## amorphous Si36La32Sc23Ta9 oxide
ML-r2SCAN results
remark: a learned potential made the glass
estimated E_gap (incl. tail states): 4.32 eV

## Y2Si2O7 (space group Pnma), (210) surface, from the bulk band edges
ML-HSE06 results
valence band maximum below the vacuum level: 8.33 eV

## trigonal Cu₂HfO₃ (space group P3, #143)
ML-r2SCAN+U results
me*: 0.63 m₀

## Ir host with Zr solute at T = 850 K
ML-r2SCAN results
ΔG_seg at grain boundaries: -0.73 eV

## monoclinic ZnC₄N₂H₄I₂ (space group P2₁/m, #11)
ML-r2SCAN+rVV10 results
me*: 4.2 m₀

## orthorhombic VIr₂(001) (space group Immm, #71)
ML-r2SCAN results
work function Φ: 4.92 eV

## rhombohedral PbCd₂GeO₆ (space group R3, #146)
ML-r2SCAN+U results
me*: 0.182 m₀

## tetragonal Ba₂YO₄ (space group I4/mmm, #139)
ML-r2SCAN results
enthalpy of formation: -2.96 eV/atom

## Pd6Cu5Ge (space group P42/nmc)
ML-r2SCAN results
enthalpy of formation: -0.23 eV/atom

## monoclinic Lu₂MoO₆ (space group Cc, #9)
ML-HSE06 results
high-frequency relative permittivity: 4.28

## triclinic Sr₁₀H₁₅AlN₃O₄ (space group P1̄, #2)
ML-r2SCAN+rVV10 results
effective hole mass: 5.2 m₀

## monoclinic MgCoO₂(101) (space group P2₁/m, #11)
ML-r2SCAN+U+rVV10 results
γ_surf: 1.30 J m⁻²

## monoclinic ZnPo (space group P2/m, #10)
ML-r2SCAN, quasi-harmonic to first order results
r2SCAN-calculated average linear thermal expansivity at room temperature: 13.4 ppm/K

## a-Si-H-B-N (11 at.% H, 7 at.% B and 5 at.% N, balance Si, 2.071 g/cm3)
ML-r2SCAN+rVV10 results
remark: a learned potential made the glass
formation energy: 0.19 eV/atom

## rhombohedral Ni₃Zn₂Ga₂ (space group R3̄m, #166)
ML-r2SCAN results
shear modulus μ: 55 GPa

## Ca5Si3 on InGaP2(001)
ML-r2SCAN with HSE06 band edges results
remark: this method failed a lab check
electron barrier height: 0.69 eV

## BeTe(001)–TaGe₂ interface
ML-r2SCAN results
interface energy E_int: 1.31 J m⁻²

## ferroelectric orthorhombic ZrO₂(110) with a rhombohedral Sb(0001) overlayer, fit 2
ML-r2SCAN+rVV10 with HSE06 band edges results
remark: this method failed a lab check
electron barrier height: 2.45 eV

## monoclinic RaCa₇W₇MoO₃₂ (space group C2, #5)
ML-r2SCAN results
shear modulus μ: 35.6 GPa

## tetragonal CaHfO₃(111) (space group I4/mcm, #140), from the bulk band edges
ML-r2SCAN results
valence band maximum below the vacuum level: 6.32 eV

## cubic Ca₃BiN(100) on orthorhombic K₂PtS₂(001)
ML-r2SCAN+rVV10 results
remark: this method failed a lab check
interfacial work of separation: 0.75 J m⁻²

## amorphous Mg54Se46 oxynitride with 6% N
ML-r2SCAN results
remark: a learned potential made the glass
estimated E_gap (incl. tail states): 3.20 eV

## MoSe₂ monolayer with an a-Hf₀.₉Lu₀.₁O₁.₉₅ overlayer
ML-r2SCAN with hybrid band edges results
remark: a learned potential made the glass; this method failed a lab check
electron tunneling barrier: 2.01 eV

## orthorhombic BaSrCaP₂ (space group Cmc2₁, #36)
ML-GW (G0W0 from r2SCAN) results
estimated bandgap: 2.10 eV

## CaAlBO4 (space group Pnma), B and Al on each other's sites, charge: 0
ML-r2SCAN results
E_f (close antisite pair): 3.14 eV

## rhombohedral Zn₃Al₂TeS₅ (space group R3, #146)
ML-r2SCAN results
high-frequency relative permittivity: 5.35

## monoclinic Y₂Te₂PdPt(111̄) (space group C2/c, #15), from the bulk band edges
ML-r2SCAN results
valence band maximum below the vacuum level: 4.06 eV

## N-terminated diamond(110)–Mn₅Si₃ interface
ML-r2SCAN results
interface energy E_int: 5.07 J m⁻²

## tetragonal NiHgTe₂ (space group I4̄2d, #122)
ML-HSE06 results
estimated bandgap: 0.18 eV

## tetragonal Nb₂PtCu(001) (space group P4/mmm, #123)
ML-r2SCAN results
work function Φ: 4.57 eV

## orthorhombic CdBeTe₂ (space group Pna2₁, #33), Sb_Te defect
ML-r2SCAN with HSE06 band edges results
remark: further charges may be stable
(0/-) charge transition level above the VBM: 0.52 eV

## a-Ti₀.₄₇Zr₀.₂₈Si₀.₂₅O₂
ML-r2SCAN results
remark: a learned potential made the glass
total dielectric constant (electronic + ionic): 17.3